Machine-learning estimates, not calculations

CaCN₂(112̄0)/Ba₃P₄(010) by ML-predicted r²SCAN+rVV10 -> work of separation per unit area 0.89 J/m2
AgMg(110) in contact with CoO-terminated PtCoO₂(011̄1) by ML-predicted r²SCAN+rVV10 (remark: this method has passed no lab check, and failed one on pairs that react) -> interface separation energy 2.31 J/m2
Fm-3m LiH(100) on Fm-3m Tl2PtCl6(111) by ML-predicted r²SCAN+rVV10 -> work of separation per unit area 0.49 J/m2
Nb₃Si₂(100)/HgCdTe₂(100) [zincblende (110)] by ML-predicted r²SCAN+rVV10 (remark: this method failed a lab check: work of separation) -> work of separation per unit area 2.02 J/m2